Estimates for ideal, clean interfaces

Task: estimate the ML-r²SCAN+rVV10 result for Pm-3m YbHg(110) on R-3m B(11-20) (remark: this method failed a lab check: work of separation).
Answer: work of separation per unit area 3 J/m²

Q: What does ML-r²SCAN+rVV10 give for TbZn(111) [Pm-3m]/CoGa3(111) [P42/mnm]?
A: The work of separation per unit area is 2.9 J/m².

Q: What does ML-r²SCAN+rVV10 give for Ru(0001) [P63/mmc]/Ta2B(101) [I4/mcm]?
A: The work of separation per unit area is 5.4 J/m².

Task: estimate the ML-r²SCAN+rVV10 result for Fe3Si(110) [Fm-3m]/BeS(110) [F-43m] (remark: this method failed a lab check: work of separation).
Answer: work of separation per unit area 1.2 J/m²

Q: What does ML-r²SCAN+rVV10 give for FeNi3(111) [Pm-3m]/TiSi2(010) [Cmcm]?
A: The work of separation per unit area is 4.4 J/m².

Task: estimate the ML-r²SCAN+rVV10 result for NiB(010) [Cmcm]/Pt2Si(101) [I4/mmm].
Answer: work of separation per unit area 2.5 J/m²

Q: What does ML-r²SCAN+rVV10 give for In(110) [I4/mmm]/Si3Ge(112) [P-4m2] [diamond structure (110)] (remark: this method failed a lab check: work of separation)?
A: The work of separation per unit area is 1.5 J/m².

Q: What does ML-r²SCAN+rVV10 give for HfRu(110) [Pm-3m]/ErNiSb(110) [F-43m] (remark: this method failed a lab check: work of separation)?
A: The work of separation per unit area is 3.3 J/m².

Task: estimate the ML-r²SCAN+rVV10 result for C2/m BaBiO3(10-1) on F-43m TiPtGe(110).
Answer: work of separation per unit area 3.5 J/m²

Q: What does ML-r²SCAN+rVV10 give for Pm-3m ScPd3(100) on P-3m1 NiTe2(0001)?
A: The work of separation per unit area is 2.1 J/m².

Q: What does ML-r²SCAN+rVV10 give for FePd(001) [P4/mmm]/Cu2ZnGeTe4(001) [I-4] (remark: this method failed a lab check: work of separation)?
A: The work of separation per unit area is 2.4 J/m².

Task: estimate the ML-r²SCAN+rVV10 result for PdCoO2(01-12) [R-3m]/ZrSi2(021) [Cmcm].
Answer: work of separation per unit area 2.4 J/m²

Task: estimate the ML-r²SCAN+rVV10 result for NbO(110) [Pm-3m]/FeAl3Si2(001) [Pbcn].
Answer: work of separation per unit area 2.4 J/m²

Q: What does ML-r²SCAN+rVV10 give for rock salt-type NaF(110) with a NiAl(110) overlayer (remark: this method failed a lab check: a work of adhesion's change between two substrates)?
A: The interface separation energy is 0.7 J/m².

Q: What does ML-r²SCAN+rVV10 give for SrSn2As2(0001) [R-3m]/PdF4(100) [Fdd2] (remark: this method failed a lab check: work of separation)?
A: The work of separation per unit area is 3.1 J/m².

Q: What does ML-r²SCAN+rVV10 give for NiSi(011) [Pnma]/Fe2B(101) [I4/mcm]?
A: The work of separation per unit area is 4.2 J/m².

Task: estimate the ML-r²SCAN+rVV10 result for CaAg(010) [Cmcm]/Cu3Sn(100) [Pmmn].
Answer: work of separation per unit area 1.7 J/m²

Q: What does ML-r²SCAN+rVV10 give for Sr(10-11) [P63/mmc]/Ti(0001) [P63/mmc]?
A: The work of separation per unit area is 1.8 J/m².

Task: estimate the ML-r²SCAN+rVV10 result for NbAu2(10-11) [P6/mmm]/K2SnCl6(110) [Fm-3m] (remark: this method failed a lab check: work of separation).
Answer: work of separation per unit area 1.1 J/m²

Q: What does ML-r²SCAN+rVV10 give for P-6m2 WN(0001) on Pnma SrCO3(001) (remark: this method failed a lab check: work of separation)?
A: The work of separation per unit area is 0.8 J/m².

Task: estimate the ML-r²SCAN+rVV10 result for RbHoO2(10-14) [R-3m]/Nd2O2S(0001) [P-3m1].
Answer: work of separation per unit area 1 J/m²

Q: What does ML-r²SCAN+rVV10 give for Fm-3m Ir(100) on F-43m InSb(110) (remark: this method failed a lab check: work of separation)?
A: The work of separation per unit area is 3.1 J/m².

Q: What does ML-r²SCAN+rVV10 give for N-terminated δ-MoN-type MoN(11−20) with an Al(001) overlayer (remark: this method has passed no lab check, and failed one on pairs that react)?
A: The interface separation energy is 2 J/m².

Task: estimate the ML-r²SCAN+rVV10 result for MnIr(112) [P4/mmm]/AgGaS2(110) [I-42d] (remark: this method failed a lab check: work of separation).
Answer: work of separation per unit area 2 J/m²